Estimates from a network trained on simulations (not first-principles results).

Task: estimate the ML-r2SCAN+rVV10 result for Ag2BaSiSe4 [#23].
Answer: hole mass 0.37 m_e

Task: estimate the ML-r2SCAN result for NaHSeO4 (sodium biselenate) [#14].
Answer: hole mass 15.9 m_e

Task: estimate the ML-r2SCAN+U+rVV10 result for RbNaMn2Br4Cl2 [R-3m].
Answer: hole mass 3.13 m_e

Q: What does ML-r2SCAN give for NASICON-type CdZr4P6O24?
A: The hole mass is 12.0 m_e.